glassy Nb₁₁Te₅₃Se₃₆ (at.%) by ML-r2SCAN+rVV10 (remark: a learned potential made the glass) → density 5.23 g/cm3
melt-quenched amorphous Ca₈₉Zr₁₁ (at.%) by ML-r2SCAN (remark: a learned potential made the glass) → density 2.05 g/cm3